# Values estimated by a neural network for known or invented materials (not calculations)

With ML-DFT (r2SCAN), we obtain for Hf2TiNi3 (space group Pmmn) an imaginary part of the interband dielectric function at 2 eV of 20.3.
With ML-r2SCAN+U, we obtain for trigonal GeMnCrO<sub>6</sub> (space group P-31c, No. 163) a volume magnetization μ<sub>0M</sub> of 0.583 T.
Calculations on trigonal YMgSc<sub>2</sub>H<sub>8</sub> (space group P-3, No. 147) with ML-DFT (r2SCAN) yield a predicted E<sub>gap</sub> with SO coupling of 0.03 eV.
Calculations on monoclinic Ta<sub>2</sub>MnAlCrO<sub>8</sub> (space group C2/c, No. 15) with ML-hybrid DFT (HSE06) yield a predicted lowest direct bandgap of 2.56 eV.
Calculations on monoclinic AgPdGe<sub>2</sub> (space group P2<sub>1</sub>/m, No. 11) with ML-DFT (r2SCAN) yield an electronic density of states N(E<sub>F</sub>) with SO coupling of 0.332 per eV per atom.
Calculations on hexagonal ordered Sr<sub>0.25</sub>Ca<sub>0.75</sub>S (space group P6<sub>3</sub>/mmc, No. 194) with ML-r2SCAN+rVV10 yield a vibrational free energy F<sub>vib</sub> at T = 200 K of 18.6 meV/atom.
Calculations on orthorhombic SrCaBi<sub>2</sub>O<sub>6</sub> (space group Pnc2, No. 30) with ML-hybrid DFT (HSE06) yield a birefringence of 0.094.
Calculations on tetragonal Rb<sub>2</sub>CuTeSe<sub>4</sub> (space group I-4, No. 82) with ML-r2SCAN+rVV10 yield a hyperbolic spectral bandwidth Δ(ħω) of 0.143 eV.